All results below come from a machine-learned surrogate that estimates what the named method would give; none is a calculation or measurement. Some random noise has been added.

The value we adopt for the surrogate r2SCAN+rVV10 work of separation of Pb(111) bonded to Zr-terminated Zr2SnC(0001) with carbon at 7.3 atoms per nm² in between (remark: this method has passed no lab check, and failed one on pairs that react) is 1.42 J m⁻².
Question: For Al3Sc(111) on B-terminated HfB2(0001) with an amount of nitrogen equivalent to 0.81 ML trapped beneath the film (remark: this method has passed no lab check, and failed one on pairs that react), what is the relaxed film-substrate work of separation in surrogate r2SCAN+rVV10? Answer: 1.29 J m⁻².
In the surrogate DFT-r2SCAN description of Ag(111) bonded to B-terminated TiB2(0001) with 10.8 atoms/nm² of titanium in between (remark: not checked against measurements), the work of adhesion (energy per area to part the interface into relaxed surfaces, leaving the impurity where the energy is lower) is 2.90 J m⁻².
Turning to the Ti(0001)/ScN(001) interface with boron impurities at 4.0e14 cm⁻² (remark: this method failed its lab check), the surrogate r2SCAN+rVV10 relaxed work of separation (cost per unit area of detaching the film, with the impurity on the more favourable face) amounts to 2.3 J m⁻².
Estimated film-substrate work of separation (including relaxation, with the impurity remaining on the surface where it is more stable) for the Ba(110)/MoC(10-10) interface after the addition of 4.7 boron atoms per square nanometre (remark: not checked against measurements) (surrogate DFT-r2SCAN): about 2.7 J m⁻².
For an overlayer of Pb(111) on B-terminated TaB2(0001) with boron at an areal density of 5.4 nm^-2 at the buried interface (remark: not checked against measurements), the surrogate DFT-r2SCAN interfacial work of separation is about 0.3 J m⁻².
For the work of separation after relaxation of GaN(10-10) covered first with chlorine at 0.17 monolayer coverage and then with Nb(110) (remark: this method failed its lab check), surrogate r2SCAN+rVV10 yields 1.3 J m⁻².
The predicted relaxed separation work (lower of the values for leaving the impurity on the film or on the substrate) for a layer of Cu(001) on a substrate of V2O5(001) with 0.45 ML of titanium sandwiched between them (remark: not checked against measurements), using surrogate DFT-r2SCAN, is 1.46 J m⁻².
We consider the Mo(110)/LaAlO3(10-10) junction incorporating chlorine impurities at 8.6e14 cm⁻² (remark: this method failed a lab check: a work of adhesion's change between two substrates), for which the surrogate r2SCAN+rVV10 work of separation (relaxed separated slabs minus the joined interface, per unit area, with the impurity on its preferred side) is 0.49 J m⁻².
With exchange and correlation described by surrogate r2SCAN+rVV10, the work of separation for a film of Bi(0001) on NiSi(210) with a sheet density of 1.1e15 sulfur atoms per cm² at the interface (remark: this method has passed no lab check, and failed one on pairs that react) is about 0.4 J m⁻².
Method: surrogate r2SCAN+rVV10; property: work of separation (relaxed, with the impurity staying on whichever surface gives the lower energy); structure: Cu(111) deposited over 1.4e15 silicon atoms per square centimetre on BaO-terminated BaZrO3(001) (remark: this method failed a lab check: a work of adhesion's change between two substrates); value: 1.15 J m⁻².
Question: For a layer of Cu(001) on a substrate of V2C(111) with 3.4e14 atoms/cm² of chlorine sandwiched between them (remark: not checked against measurements), what is the relaxed work of separation (cost per unit area of detaching the film, with the impurity on the more favourable face) in surrogate DFT-r2SCAN? Answer: 0.7 J m⁻².
This section concerns Sb(0001) on Nb-terminated NbB2(0001) with an amount of nitrogen equivalent to 1.43 ML between them (remark: not checked against measurements), whose film-substrate work of separation (including relaxation, with the impurity remaining on the surface where it is more stable) in surrogate DFT-r2SCAN is 0.40 J m⁻².
